Pd5Mn2Ge (#55); ML-DFT (r2SCAN); shear modulus: 57 GPa
MnMoWTi (#164); ML-DFT (r2SCAN); shear modulus: 93 GPa
Zr2Tl2MnS6 (#12); ML-DFT (r2SCAN); shear modulus: 22.0 GPa
Ir5Ni9Ga4La6 (#216); ML-DFT (r2SCAN); shear modulus: 36.9 GPa
SiAsPt2N (P-3m1); ML-DFT (r2SCAN); shear modulus: 49.0 GPa
BaTi5 (P6/mmm); ML-DFT (r2SCAN); shear modulus: 27.8 GPa
TiCrAgS4 (#3); ML-DFT (r2SCAN); shear modulus: 24.0 GPa
CaCdBi2 (P4/nmm); ML-r2SCAN+rVV10; shear modulus: 20.3 GPa
Mg7Zr2Zn3GaNi6 (I4/mmm); ML-DFT (r2SCAN); shear modulus: 46.4 GPa
CaBa3Se4 (#65); ML-r2SCAN+rVV10; shear modulus: 25.0 GPa
PdAg5Se5 (#12); ML-DFT (r2SCAN); shear modulus: 16.5 GPa
Al7Sr6O16 (#220); ML-DFT (r2SCAN); shear modulus: 50 GPa
ScHfBa4F15 (#14); ML-DFT (r2SCAN); shear modulus: 26.0 GPa
Cd3NdP3 (#194); ML-DFT (r2SCAN); shear modulus: 36.0 GPa
HfLaO (#51); ML-r2SCAN+U; shear modulus: 56 GPa
CuGaGeP3 (P4/nmm); ML-r2SCAN+rVV10; shear modulus: 35.2 GPa